These calculated values have been blurred a little, so none is exact

monoclinic HfO2 in P21/c, Si occupying one Hf site immediately neighbouring Cu at an interstitial site / approximate HSE06 / complex binding energy with E_F at the host's own trapped hole's level 0.49 eV
m-ZrO2, first-neighbour pair formed by Hf on the Zr sublattice and substitutional Ti on the Zr site / approximate HSE06 / binding energy (positive if they attract) (Fermi level at the conduction band's bottom) 0.19 eV
beta-Si3N4 in P63/m, Si on the N sublattice immediately neighbouring the Mg-on-Si substitution / approximate HSE06 / binding energy (positive if they attract) (Mg_Si(-2) + Si_N(0) → Mg_Si–Si_N(-2)) 0.54 eV
CuAu-I ordered InGaAs2 in P-4m2, 1NN complex of a vacancy left by a missing In atom with the Si-on-In substitution, an ordered alloy / approximate HSE06 (remark: v_In can rearrange into a lower defect) / binding energy evaluated at the conduction band's bottom 0.15 eV
wurtzite AlN in P63mc, Ga on Al's site next to a vacancy of Al / approximate HSE06 (remark: Ga_Al–v_Al can rearrange into a lower defect; v_Al can rearrange into a lower defect) / binding energy (positive if they attract) (Ga_Al(0) + v_Al(0) → Ga_Al–v_Al(0)) 0.25 eV
InGaZnO4 in P2/m, F on the O site next to substitutional W on the In sublattice, an ordered alloy / approximate HSE06 / energy released by the reaction F_O(+1) + W_In(+1) → F_O–W_In(+2) -0.52 eV
4H-SiC in P63mc, B on Si's site next to Mg on Si's site / approximate HSE06 (remark: B_Si–Mg_Si can rearrange into a lower defect) / association energy for B_Si(0) + Mg_Si(+1) → B_Si–Mg_Si(+1) 0.58 eV
β-Ga2O3, Al_Ga-N_O complex / approximate HSE06 / binding energy with pair and constituents neutral 0.16 eV
wurtzite GaN, C on N's site next to a vacancy of Ga / approximate HSE06 (remark: C_N–v_Ga can rearrange into a lower defect) / binding energy of the complex formed via C_N(-1) + v_Ga(-2) → C_N–v_Ga(-3) -0.71 eV
silicon, tin substituting for silicon next to interstitial cobalt / approximate HSE06 / binding energy of the complex formed via Sn_Si(0) + Co_i(+1) → Sn_Si–Co_i(+1) -0.35 eV
B3 AlAs, aluminum vacancy beside tellurium at an arsenic site / approximate HSE06 (remark: v_Al can rearrange into a lower defect) / charge-conserving binding energy for Te_As(+1) + v_Al(-1) → Te_As–v_Al(0) 1.03 eV
α-quartz SiO2, substitutional Hf on the Si site in the first coordination shell of As at a site normally held by Si / approximate HSE06 (remark: As_Si–Hf_Si(-1) has rearranged away from the named sites; the host may rearrange around As_Si–Hf_Si(-1)) / binding energy (positive if they attract) (As_Si(-1) + Hf_Si(0) → As_Si–Hf_Si(-1)) 0.78 eV
BN in F-43m, missing N atom beside the B vacancy / approximate HSE06 (remark: v_B(-3) may not be converged; v_N can rearrange into a lower defect) / binding energy (positive if they attract) (v_B(-3) + v_N(+1) → v_B–v_N(-2)) 3.96 eV
bixbyite Sc2O3, Si at a site normally held by Sc immediately neighbouring substitutional N on the O site / approximate HSE06 / stabilization energy of the pair in N_O(+1) + Si_Sc(+1) → N_O–Si_Sc(+2) 0.51 eV
α-Al2O3 in R-3c, complex of one Si atom in place of a host Al atom and the Ge-on-Al substitution at nearest-neighbour separation / approximate HSE06 / pair binding energy (Ge_Al(+1) + Si_Al(+1) → Ge_Al–Si_Al(+2)) -0.62 eV
zinc-blende GaAs, Si_As-V_As pair / approximate HSE06 (remark: v_As can rearrange into a lower defect) / binding energy, neutral complex from neutral partners 1.34 eV